A fitted model's guesses

Crystal	Space group	Functional	Colour parameter L*
MnHf8Te6	Cmce	ML-r2SCAN+rVV10	71.2
Cd2Ag8Zn	P4/mmm	ML-r2SCAN meta-GGA	95.5
Pa3CoGa5	P-62m	ML-r2SCAN meta-GGA	80.3
Ag3Cu3In2	Pmmm	ML-r2SCAN meta-GGA	87.1
Ti2WGa	P4/mmm	ML-r2SCAN meta-GGA	78.4
Sr4MgB3N6	Im-3m	ML-r2SCAN meta-GGA	33.9
Sr4Sc3Cu3Se6S4O2	I-42m	ML-r2SCAN meta-GGA	52.4
Ce8NpPa7S8N16	Imm2	ML-r2SCAN meta-GGA	59.5